- Pmc21 AlGaN2(110) [wurtzite (10-10)] on Pm-3m BaSnO3(110): ML-r²SCAN+rVV10 interface dipole 0.70 eV
- I$\bar{4}$2d AgInSe$_{2}$(101) covered by C2/m TaAs$_{2}$(10$\bar{1}$): ML-r²SCAN+rVV10 interface dipole -0.01 eV
- Pm-3m KTaO3(100) on Fd-3m Si(100), fit 3: ML-r²SCAN+rVV10 interface dipole -3.03 eV
- P$\bar{3}$1m SrSb$_{2}$O$_{6}$(11$\bar{2}$0) covered by Im$\bar{3}$m Mo(100): ML-r²SCAN+rVV10 interface dipole -0.59 eV
- Fm-3m CaF2(110) on Fd-3m ZnGa2O4(110): ML-r²SCAN+rVV10 interface dipole -1.89 eV
- R$\bar{3}$c Ba$_{3}$W$_{2}$O$_{9}$(01$\bar{1}$2) covered by P6$_{3}$mc PbI$_{2}$(0001) [4H polytype]: ML-r²SCAN+rVV10 interface dipole 0.10 eV
- Fd$\bar{3}$m Si(110) covered by P$\bar{3}$m1 CaMg$_{2}$Bi$_{2}$(0001): ML-r²SCAN+rVV10 interface dipole -1.64 eV
- P3$_{2}$21 SiO$_{2}$(10$\bar{1}$0) covered by P2$_{1}$/c XeF$_{4}$(10$\bar{2}$): ML-r²SCAN+rVV10 interface dipole -0.13 eV
- C2/c Ta2O5(100) on Fd-3m C(111), fit 2: ML-r²SCAN+rVV10 interface dipole -0.34 eV
- Fd$\bar{3}$m MgSc$_{2}$S$_{4}$(100) covered by P6$_{3}$/mmc Zr(0001): ML-r²SCAN+rVV10 interface dipole -0.62 eV
- Fm$\bar{3}$m HgF$_{2}$(111) covered by P6$_{3}$/mmc La(0001): ML-r²SCAN+rVV10 interface dipole -2.45 eV
- R$\bar{3}$m Sb$_{2}$Te$_{3}$(0001) covered by Pm$\bar{3}$m KMgH$_{3}$(110): ML-r²SCAN+rVV10 interface dipole -0.23 eV
- Pnma PtSi(100) on I-42d ZnGeP2(101): ML-r²SCAN+rVV10 interface dipole 0.43 eV
- Pm$\bar{3}$m LaAlO$_{3}$(100) covered by P3$_{1}$21 BaZnO$_{2}$(10$\bar{1}$0): ML-r²SCAN+rVV10 interface dipole -0.65 eV
- P$\bar{3}$m1 MgAl$_{2}$C$_{2}$(0001) covered by P6$_{3}$/mmc MoTe$_{2}$(0001): ML-r²SCAN+rVV10 interface dipole 0.31 eV
- P4mm BaTiO$_{3}$(110) covered by P4$_{2}$/mnm SnO$_{2}$(110): ML-r²SCAN+rVV10 interface dipole 1.55 eV